| formula | symmetry | case | functional | remark | result |
|---|---|---|---|---|---|
| Pd(001) on an ilmenite-structured ZnTiO3(10−14) substrate | - | - | ML-r2SCAN+rVV10 with HSE06 band edges | - | n-type Schottky barrier height 1.86 eV |
| Ta2Cs5S4Cl9 | Immm | Se substitutional on Cl (Se_Cl) | ML-HSE06 hybrid DFT | further charges may be stable | acceptor ionization energy (1-/0) 1.24 eV |
| junction between Si0.96875Ge0.03125 and Si grown on Ge(001) | - | - | ML-HSE06 with spin–orbit coupling | this method failed a lab check | CBM of the second layer relative to the first layer -0.01 eV |
| junction between In0.25Ga0.75As0.1875Sb0.8125 and Al0.625Ga0.375As0.25Sb0.75 grown on GaSb(001) | - | - | ML-HSE06 with spin–orbit coupling | this method failed a lab check | CBM of the second layer relative to the first layer 0.62 eV |
| Gd3Ag3Sn2Bi10 | P1 | - | ML-r2SCAN+rVV10 | - | estimated bandgap energy 0.00 eV |
| a-ZrO2–crystalline Ta3AlN4 interface, with 2 interfacial O atoms per nm² | - | - | ML-r2SCAN meta-GGA | a learned potential made the glass; this method failed a lab check | EWF 4.02 eV |
| Bi(0001) on a TaN-terminated ε-Fe2N-structured Ta2N(−12−11) substrate | - | - | ML-r2SCAN+rVV10 | this method failed a lab check | interface separation energy 1.52 J/m2 |
| Pt4Mg7Y3 | C2/m | - | ML-r2SCAN meta-GGA | - | formation energy per atom -0.79 eV atom⁻¹ |
| bilayer Sn3As2Te6 | - | - | ML-r2SCAN+rVV10 | this method failed a lab check | separation energy per unit area 0.348 J/m2 |
| Ag2HfO3 | P31m | - | ML-r2SCAN meta-GGA | - | ε∞ 5.43 |
| manganese silicide | P-6 | - | ML-r2SCAN meta-GGA | - | average linear thermal expansivity at T = 300 K 10.3 ×10⁻⁶ K⁻¹ |
| Nb8LuGd7O32 (30-2) | C2 | from the bulk band edges | ML-HSE06 hybrid DFT | - | E_vac − E_VBM 8.08 eV |
| HfNb4C4 | I4/m | - | ML-r2SCAN meta-GGA | - | bulk modulus B 239 GPa |
| Zr3Tl2B4 | R-3m | (0001) surface | ML-r2SCAN meta-GGA | - | vacuum work function 4.30 eV |
| Ba2Cu2SO4Se2 | P3221 | - | ML-r2SCAN meta-GGA | - | average electron effective mass 0.61 m₀ |
| AlMgGeN3 | Cc | - | ML-r2SCAN meta-GGA | - | static εr 8.6 |
| C | P63/mmc | dilute Zr solute | ML-r2SCAN+rVV10 | - | heat of solution with respect to the pure elemental solute 5.09 eV |
| Hf3MoC4 | R-3m | - | ML-r2SCAN meta-GGA | - | formation energy per atom -0.80 eV atom⁻¹ |
| F9H6N2O5 | P-1 | - | ML-r2SCAN+rVV10 | - | average electron effective mass 23.7 m₀ |
| Ga–Si–As glass (10 at.% Ga, 70 at.% Si and 20 at.% As) | - | - | ML-r2SCAN+D3 | a learned potential made the glass | ΔE_form -0.41 eV atom⁻¹ |
| In2GeTe | I-42d | - | ML-r2SCAN and r2SCAN+rVV10 | - | ε∞ 14.1 |
| monolayer WSSe (S side down) on Sb(01-12) | - | - | ML-r2SCAN+rVV10 | - | unrelaxed separation energy per unit area 0.35 J/m2 |
| ZnMg2O3 (011) | Cmcm | from the bulk band edges | ML-HSE06 hybrid DFT | - | E_vac − E_VBM 6.15 eV |
| ML WSe2 contacted by Ag(110) | - | - | ML-r2SCAN+rVV10 | - | unrelaxed separation energy per unit area 0.69 J/m2 |